Machine-learning estimates, not calculations

- LaGa2(10-12) on a RuO2(110) substrate: surrogate r²SCAN+rVV10 ideal work of separation 3.1 J m-2
- Er(0001) on a KCl(110) substrate: surrogate r²SCAN+rVV10 (remark: this method failed a lab check: work of separation) ideal work of separation 0.5 J m-2
- NiAl(110) on a SiC2N4(110) substrate: surrogate r²SCAN+rVV10 (remark: this method failed a lab check: work of separation) ideal work of separation 0.5 J m-2
- I4/mmm Pt2Si(112) on I4/mcm TiSb2(101): surrogate r²SCAN+rVV10 ideal work of separation 2.1 J m-2
- YGe3(010) on a NiTe2(0001) substrate: surrogate r²SCAN+rVV10 ideal work of separation 1.8 J m-2
- HfB2(11-20) on an Al(100) substrate: surrogate r²SCAN+rVV10 ideal work of separation 3.3 J m-2
- hexagonal La(0001) on a CoSi2(110) substrate: surrogate r²SCAN+rVV10 ideal work of separation 3.3 J m-2
- monoclinic HfZrO4(001) [ferroelectric hafnia (100)] on a ZnTe(110) substrate: surrogate r²SCAN+rVV10 ideal work of separation 0.4 J m-2